Surrogate-model predictions

formula; theory; separation work [J/m2]
P4/mmm CuAu(001) on P6/mmm VB2(10-12); ML-predicted r2SCAN+rVV10; 4.11